Surrogate-model predictions

β-Ga2O3, H atom at an interstitial site beside a Fe atom at an interstitial site by ML-HSE06 -> binding energy of the +2 complex -0.33 eV
bixbyite Y2O3, Cu_Y-Fe_Y complex by surrogate HSE06 (remark: shallow levels aren't counted) -> -1/-2 ionization level above the VBM 2.8 eV